Sc₂Au₂InSn [P-4m2, tetragonal] / ML-r²SCAN / Drude plasma frequency 3.41 eV
BiPaS₄ [C2/m, monoclinic] / ML-r2SCAN+rVV10 / conduction-band effective mass 4.4 m_e
Al₃Tl₂Ge₂SbO₁₂ [R-3, rhombohedral] / ML-r²SCAN / conduction-band effective mass 0.89 m_e
YCuOSe [P4/nmm, tetragonal], (102) facet, from the bulk band edges / ML-r²SCAN / ionization potential 4.29 eV
Mg₂InCSe₄ [I-4, tetragonal] / ML-r2SCANh (remark: without LO-TO splitting) / maximum zone-center phonon frequency (no LO-TO splitting) 812 cm-1
V₂O₅ [Cc, monoclinic] / ML-r2SCAN+U (remark: without LO-TO splitting) / maximum zone-center phonon frequency (no LO-TO splitting) 1073 cm-1
Cs₂SrCdF₆ [P2₁/c, monoclinic] / ML-r2SCAN+rVV10 / conduction-band effective mass 0.53 m_e
Al₄SiC₄ [P6₃mc, hexagonal], (10-13) facet / ML-r²SCAN / surface formation energy 1.95 J/m2
CsTaSb₂O₈ [Pnma, orthorhombic] / ML-r²SCAN / conduction-band effective mass 0.52 m_e
amorphous Ni67Ca33 oxide / ML-r2SCAN with HSE06's shift (remark: a learned potential made the glass; this method failed a lab check) / estimated optical gap E_opt from Tauc extrapolation 3.87 eV
K₆MgSc₈ [Immm, orthorhombic] / ML-r2SCAN+rVV10 / estimated band gap 0.00 eV
CaNdAlO4 [Cmmm], Ca and Nd on each other's sites, charge: 0 / ML-r²SCAN / total energy change on exchanging the positions of two nearby atoms 0.80 eV
SrSi₂B₂O₈ [P4/nmm, tetragonal] / ML-HSE06 / high-frequency dielectric constant 2.68
Fm-3m Cu(111) on Ibam SiSe2(010) / ML-r2SCAN+rVV10 with HSE06 band edges (remark: this method failed a lab check) / n-type barrier height 0.54 eV
RbBiS₂ [P1, triclinic] / ML-HSE06 / high-frequency dielectric constant 5.08
amorphous antimony-tellurium-selenium-sulfur (27 at.% Sb, 48 at.% Te, 7 at.% Se and 18 at.% S) / ML-r2SCAN+D3 (remark: a learned potential made the glass) / formation energy -0.04 eV per atom
largely disordered La₃Ni–amorphous Al₂O₃ interface, with 7 interfacial O atoms per nm² / ML-r²SCAN (remark: a learned potential made the glass) / unrelaxed W_sep 3.09 J/m2
amorphous Ti-Mg-Si-La-O (cation ratio Ti:Mg:Si:La = 48:37:10:5) / an ML model of a learned potential / mass density 3.92 g/cm³
cubic ZnS (110)/tetragonal SrS₂ (100) / ML-r2SCAN+rVV10 (remark: this method failed a lab check) / separation work 0.64 J/m2
AlN (000-1) covered by ScAl₃ / ML-r2SCAN with HSE06 band edges (remark: this method failed a lab check) / n-type barrier height 1.94 eV
Co₃NiPt₄ [I4/mmm, tetragonal] / ML-r²SCAN / formation energy per atom -0.13 eV per atom
amorphous gallium-antimony-selenium-sulfur (26 at.% Ga, 17 at.% Sb, 11 at.% Se and 46 at.% S) / an ML model of a learned potential / mass density 4.06 g/cm³
bcc Cr, single sulfur impurity atom / ML-r²SCAN / heat of solution with respect to the pure elemental solute 1.29 eV
rhombohedral trifluoride-structured AlF₃ (11−20)–Au (111) interface / ML-r2SCAN+rVV10 with HSE06 band edges / n-type barrier height 2.08 eV